Estimates for ideal, clean interfaces

surrogate r2SCAN+rVV10 predicts that La2SiO5(−101) with an Os(0001) overlayer (remark: this method failed a lab check: a work of adhesion's change between two substrates) has an interfacial work of separation of 1.33 J/m2. surrogate r2SCAN+rVV10 predicts that pyrite-type PdSb2(111)/antifluorite Be2C(111) (remark: this method failed a lab check: work of separation) has an interfacial work of separation of 1.25 J/m2. surrogate r2SCAN+rVV10 gives monoclinic CoGe(001)/WC-type ZrTe(10-10) an interfacial work of separation of 1.84 J/m2. surrogate r2SCAN+rVV10 gives rhombohedral CaPtF6(01-12)/rhombohedral NaNO3(10-11) an interfacial work of separation of 0.48 J/m2.